Formula; Functional; Remark; Unrelaxed work of separation [J/m2]
La3Pt on amorphous HfO2; ML-r2SCAN; a learned potential made the glass; 3.12
Pt3Bi on amorphous HfO2; ML-r2SCAN; a learned potential made the glass; 0.58
BaCd on amorphous ZrO2; ML-r2SCAN; a learned potential made the glass; 2.38
crystalline HfW on amorphous Al2O3; ML-r2SCAN; a learned potential made the glass; 3.88
a-HfSiO4 with an Ir3Ba overlayer; ML-r2SCAN; a learned potential made the glass; 1.39
crystalline SbRe on amorphous ZrO2; ML-r2SCAN; a learned potential made the glass; 0.29
a-ZrO2 with a crystalline Ti3AlN4 overlayer; ML-r2SCAN; a learned potential made the glass; 2.24
a-SiO2 with a SiNb overlayer; ML-r2SCAN; a learned potential made the glass; 0.63
a-ZrO2 with a CrTa overlayer; ML-r2SCAN; a learned potential made the glass; 3.51
crystalline Ta3Be on amorphous Al2O3; ML-r2SCAN; a learned potential made the glass; 3.45
a-ZrO2 with a Cr3Ru overlayer; ML-r2SCAN; a learned potential made the glass; 3.03
a-ZrO2 with an IrBa overlayer; ML-r2SCAN; a learned potential made the glass; 2.26
a-HfSiO4 with a crystalline Hf3ScN4 overlayer; ML-r2SCAN; a learned potential made the glass; 1.28
crystalline HfPbC2 on amorphous Al2O3; ML-r2SCAN; a learned potential made the glass; 0.92
a-SiO2 with a crystalline niobium carbide overlayer; ML-r2SCAN; a learned potential made the glass; 0.87
a-Al2O3 with a crystalline PtAu overlayer, with 2 O/nm² at the interface; ML-r2SCAN; a learned potential made the glass; 1.44
a-HfSiO4 with a crystalline iridium overlayer; ML-r2SCAN; a learned potential made the glass; 0.74
AlSi on amorphous HfO2 with 2 O/nm² between them; ML-r2SCAN; a learned potential made the glass; 2.97
BiNi on amorphous ZrO2 with 2 O/nm² between them; ML-r2SCAN; a learned potential made the glass; 0.98
crystalline NbRh on amorphous HfO2; ML-r2SCAN; a learned potential made the glass; 3.30
a-Al2O3 with a Ru3Ca overlayer; ML-r2SCAN; a learned potential made the glass; 2.00
a-HfSiO4 with a crystalline hafnium carbide overlayer, with 2 O/nm² at the interface; ML-r2SCAN; a learned potential made the glass; 2.09
AlNb on amorphous Al2O3 with 2 O/nm² between them; ML-r2SCAN; a learned potential made the glass; 2.08
a-ZrO2 with a crystalline AuNb overlayer, with 7 O/nm² at the interface; ML-r2SCAN; a learned potential made the glass; 3.51
Mo3Ba on amorphous SiO2; ML-r2SCAN; a learned potential made the glass; 2.09
a-SiO2 with a crystalline Os3Nb overlayer; ML-r2SCAN; a learned potential made the glass; 1.51
Ca3Tc on amorphous HfO2; ML-r2SCAN; a learned potential made the glass; 2.85
a-HfO2 with a PdTl overlayer; ML-r2SCAN; a learned potential made the glass; 0.30
a-ZrO2 with a largely disordered Sc3Ni overlayer, with 2 O/nm² at the interface; ML-r2SCAN; a learned potential made the glass; 4.94
largely disordered IrRh on amorphous ZrO2; ML-r2SCAN; a learned potential made the glass; 1.70
a-Al2O3 with a PbIr overlayer; ML-r2SCAN; a learned potential made the glass; 0.27
a-ZrO2 with an Os3Hf overlayer; ML-r2SCAN; a learned potential made the glass; 3.52